ML estimates for possibly hypothetical materials (not simulated directly):

Calculations on KSnP3O9 (space group P-6c2) with ML-r2SCAN yield an electron mass (along c) of 0.97 m_e. With ML-r2SCAN, we obtain for monoclinic LiPSe₂ (space group #9) an electron mass (along c) of 0.48 m_e. With ML-r2SCAN, we obtain for tetragonal I₂O₄Ra (space group #88) an electron mass (along c) of 1.53 m_e. With ML-r2SCAN, we obtain for Nb2FePdSn2 (space group I-42d) an electron mass (along c) of 0.87 m_e. With ML-r2SCAN, we obtain for orthorhombic Ca₅S₁₄Te₃ (space group #64) an electron mass (along c) of 0.67 m_e. With ML-r2SCAN, we obtain for tetragonal O₄PSm (space group #141) an electron mass (along c) of 1.90 m_e. Calculations on rhombohedral AlNa₄S₈Sc₃ (space group #166) with ML-r2SCAN yield an electron mass (along c) of 1.21 m_e. Calculations on trigonal CaCoO₆Os (space group #149) with ML-r2SCAN+U yield an electron mass (along c) of 9.7 m_e.